Machine-learning estimates, not calculations

- C40 NbGe2(10-11) grown on rhombohedral Sb(0001): ML-predicted r2SCAN+rVV10 work of separation 1.1 J/m²
- orthorhombic TiSi(110) grown on rhombohedral RbSmO2(10-14): ML-predicted r2SCAN+rVV10 (remark: this method failed a lab check: work of separation) work of separation 1 J/m²
- hexagonal Ru(10-10) grown on orthorhombic GeSe(100): ML-predicted r2SCAN+rVV10 (remark: this method failed a lab check: work of separation) work of separation 2.6 J/m²
- Cmcm ZrSi(010) on R-3m Ti5Al2C3(0001): ML-predicted r2SCAN+rVV10 work of separation 4.3 J/m²
- cubic Li2Se(110) grown on orthorhombic LaScO3(001): ML-predicted r2SCAN+rVV10 work of separation 1.3 J/m²
- bcc Li(100) grown on orthorhombic YGe3(021): ML-predicted r2SCAN+rVV10 work of separation 1.9 J/m²
- trigonal TiS2(0001) grown on tetragonal K2MgH4(001): ML-predicted r2SCAN+rVV10 work of separation 0.4 J/m²
- WC-type MoP(10-11) grown on hexagonal TiB2(10-12): ML-predicted r2SCAN+rVV10 work of separation 4 J/m²